| formula | symmetry | theory | estimated band-gap energy [eV] |
|---|---|---|---|
| Na3SrCuHgF9 | P63mc | ML-r2SCAN | 1.20 |
| MgScCrTiO6 | P21/c | ML-r2SCAN | 2.19 |
| Nb3Ag5 | P21/m | ML-r2SCAN | 0.00 |
| Al2CuLa4 | C2/m | ML-r2SCAN | 0.00 |